Estimates, from a fitted model

For each compound: ML-estimated mean atomic volume [Å³]; ML-estimated ΔH_f [eV/atom]; ML-estimated compression modulus [GPa]; ML-estimated Debye temperature [K]; ML-estimated thermal conductivity k [W/(m K)]
ZnNiP (space group Pnma): 13.34 -0.46 130 366 19.7
C₂Nd₂W: 17.28 -0.40 130 317 7.0
Gd₃F₂Te₂TaO₄: 17.53 -3.16 90 267 1.85
K₂Be₅As₄: 18.57 -0.42 47 381 6.7
EuTaSe₄: 25.2 -1.28 47 175 1.24
Sr₂Ce₃AgF₃: 25.1 -2.25 46 217 4.66
Rb₃AlP₂ (space group C2/c): 32.9 -0.64 20 181 1.08
KNdSe2O8: 14.59 -1.81 54 320 2.00
Zn₃H₈N₂₂ (space group P2₁/c): 11.09 0.22 19 304 2.23
Ba₈Co₆.₇₅Ni₀.₂₅O₂₁: 14.05 -2.08 100 331 1.62
Ce₀.₆₇Sm₀.₃₃O₁.₉ (space group Fm3̄m): 13.64 -3.80 180 434 6.5
AlO₃: 9.31 -2.08 120 839 12.4
MgPr2Se4: 26.5 -1.95 59 227 1.31
Li₂Cu₂Ge₄H₄O₁₃: 10.78 -1.62 61 417 3.02
Rb₉AgPb₂Br₁₄: 37.6 -1.61 13 128 0.305
NaEuTiSe₄: 25.5 -1.48 38 181 0.86